Machine-learning estimates, not calculations

cubic In2O3, O_i–Ca_In by ML-predicted HSE06 hybrid DFT → pair binding energy for Fermi level at the host's own trapped hole's level (energy cost of separating the pair) 1.02 eV
wurtzite BeO, Vac_Be–Zr_Be by estimated HSE06 hybrid DFT → pair binding energy for (Zr_Be-Vac_Be) (q = -1) from Zr_Be (q = +1) + Vac_Be (q = -2) (energy cost of separating the pair) 1.92 eV
diamond (C), Ni_i–N_C by ML-estimated HSE06 hybrid DFT → pair binding energy for (N_C-Ni_i) (q = 0) from N_C (q = 0) + Ni_i (q = 0) (energy cost of separating the pair) 2.05 eV
2H-MoS2 (P63/mmc), Mg on Mo's site next to Mo on S's site by ML-HSE06 hybrid DFT → pair binding energy for (Mg_Mo-Mo_S) (q = +1) from Mg_Mo (q = 0) + Mo_S (q = +1) (energy cost of separating the pair) 1.63 eV
alpha-quartz O2Si (P3_221), Zr_Si–Ag_Si by surrogate HSE06 hybrid DFT → pair binding energy for neutral pair from neutral constituents (energy cost of separating the pair) 0.75 eV
β-Ga2O3, Cr_i–In_Ga by ML-HSE06 hybrid DFT → pair binding energy for neutral pair from neutral constituents (energy cost of separating the pair) 0.11 eV
Ge, Vac_Ge–I_Ge by ML-estimated HSE06 hybrid DFT → pair binding energy for neutral pair from neutral constituents (energy cost of separating the pair) 3.85 eV
AlAs, O_i–I_As by ML-predicted HSE06 hybrid DFT → pair binding energy for (I_As-O_i) (q = +2) from I_As (q = +2) + O_i (q = 0) (energy cost of separating the pair) 0.08 eV